Surrogate-model predictions

estimated r2SCAN+rVV10 gives β-Mo2N (101) on trigonal Ti2O (01-11) an interfacial work of separation of 3.7 J m⁻².